A fitted model's guesses (not first-principles results).

## rhombohedral cadmium cyanamide (011̄2) covered by rhombohedral KPrO₂ (0001), lattice match 2
ML-r2SCAN+rVV10 results
remark: this method failed a lab check
separation work: 0.24 J m⁻²

## CoNb₂B₆ (space group #71)
ML-DFT-r2SCAN results
bulk resistivity at room temperature: 17.9 micro-ohm cm

## GaSe₂ (space group #1), (11̄0)-oriented surface
ML-r2SCAN+rVV10 results
ionization potential: 5.53 eV

## Sr₂Hf₅Mg₃Nb₃Ga₄Pd (space group #1)
ML-DFT-r2SCAN results
estimated E_gap: 0.00 eV